Compound; Space group; Functional; Atomisation energy per atom [eV/atom]
intermetallic Sc₂Co₃Sn; P6₃/mmc, No. 194; ML-DFT-r2SCAN; 4.58